Machine-learning estimates, not calculations

* rutile SnO2 (P42/mnm), nearest-neighbor pair of interstitial F and a Hf atom occupying a Sn site: ML-HSE06 (remark: shallow levels aren't counted) position of the 0/-1 level above the VBM 1.1 eV
* crystalline InGaZnO4, with Ga and Zn ordered in rows, first-neighbour pair formed by the V_O defect and substitutional Ti on the Zn site: ML-HSE06 (remark: shallow levels aren't counted) position of the +4/+2 level above the VBM 2.04 eV
* hexagonal La2O3 (P-3m1), missing lanthanum atom beside gallium on the lanthanum site: surrogate HSE06 (remark: shallow levels aren't counted) thermodynamic -1/-3 level above the valence band 1.62 eV
* 4H-SiC, complex of one Be atom in place of a host Si atom and Sn at a site normally held by C at nearest-neighbour separation: ML-predicted HSE06 (remark: shallow levels aren't counted) transition level above valence band (-1/-2) 2.32 eV